# Machine-learning estimates for real and hypothetical materials (not first-principles results)

Crystal & Symmetry & Theory & Total (electronic + ionic) dielectric constant \\
\hline
FrGaNa2O4 & P2_1/m, no. 11 & ML-r2SCAN+U, with HSE06's ε∞ & 8.3 \\
C5H9NO6P2S & P-1, no. 2 & ML-r2SCAN and r2SCAN+rVV10 & 4.28 \\
Ca12O16TcZn3 & I-43m, no. 217 & ML-r2SCAN+rVV10, with HSE06's ε∞ & 13.8 \\
K9La10Pd4S10Se18Y3 & P2_12_12_1, no. 19 & ML-DFT-HSE06 & 15.4 \\
BaMnS5Y2 & I4/mcm, no. 140 & ML-DFT-r2SCAN & 21.3 \\
Y2BAs3O12 & P63/m & ML-r2SCANh & 7.4 \\
C3Cl11N6Sr2Y3 & P4_2/m, no. 84 & ML-r2SCANh & 8.0 \\
ordered CaGeAs1.5P0.5 & C2, no. 5 & ML-r2SCANh & 17.1 \\
ordered Mg0.25Cd0.75Si0.25Ge0.75As2 & I-42d, no. 122 & ML-DFT-r2SCAN & 15.2 \\
BaPb2BrF5 & P4/nmm & ML-DFT-r2SCAN & 24.5 \\
Rb3SiSO3F7 & P-1 & ML-DFT-r2SCAN & 5.18 \\
LiLuO8W2 & P2/c, no. 13 & ML-DFT-r2SCAN & 15.8 \\
CdZn4O5 & Pna21 & ML-DFT-r2SCAN & 10.2 \\
Sr3SiO5 & R3m & ML-DFT-r2SCAN & 12.5 \\
Au2Se4SiSr & I222, no. 23 & ML-r2SCAN and r2SCAN+rVV10 & 14.2 \\
Sr2TaGaAs2O11 & P3 & ML-DFT-r2SCAN & 13.3 \\